Surrogate-model predictions

hexagonal Be(0001) on top of β-KBiS2(10-14)
functional: ML-estimated r²SCAN+rVV10
remark: this method failed a lab check: work of separation
separation work: 0.78 J/m^2

bcc Nb(110) on top of tetragonal InGaP2(100) [zincblende (110)]
functional: ML-estimated r²SCAN+rVV10
remark: this method failed a lab check: work of separation
separation work: 2.8 J/m^2

trigonal GeO2(10-10) on top of monoclinic ScAl3N4(010) [wurtzite (11-20)]
functional: ML-estimated r²SCAN+rVV10
separation work: 3.26 J/m^2

Cmcm V2B3(010) on I41/amd Zr9S2(001)
functional: ML-estimated r²SCAN+rVV10
separation work: 4.75 J/m^2